Surrogate-model predictions

Q: What does estimated r2SCAN+rVV10 give for Ca(111)/HfSiO4(101) (zircon structure) (remark: this method failed a lab check: a work of adhesion's change between two substrates)?
A: The interfacial cleavage energy is 1.62 J/m².

Task: estimate the estimated r2SCAN+rVV10 result for P63/mmc Zr(10-10) on P4/mbm Nb3Si2(100).
Answer: work of separation (WoS) 4.12 J/m²

Task: estimate the estimated r2SCAN+rVV10 result for I4/mmm TiAl3(001) on P21/m ZrSe3(101) (remark: this method failed a lab check: work of separation).
Answer: work of separation (WoS) 2.06 J/m²

Task: estimate the estimated r2SCAN+rVV10 result for WN(10-10) with a Cu(111) overlayer.
Answer: work of separation (WoS) 1.97 J/m²

Q: What does estimated r2SCAN+rVV10 give for Zn(10-10) with a FeNi3(110) overlayer?
A: The work of separation (WoS) is 3.47 J/m².

Task: estimate the estimated r2SCAN+rVV10 result for Be(0001) on TiO2(101) (rutile structure) (remark: this method failed a lab check: a work of adhesion's change between two substrates).
Answer: interfacial cleavage energy 1.67 J/m²

Task: estimate the estimated r2SCAN+rVV10 result for CrO2(110) with a TiSe2(0001) overlayer.
Answer: work of separation (WoS) 0.67 J/m²

Task: estimate the estimated r2SCAN+rVV10 result for SrMg(111) with a ZrRu(100) overlayer.
Answer: work of separation (WoS) 3.3 J/m²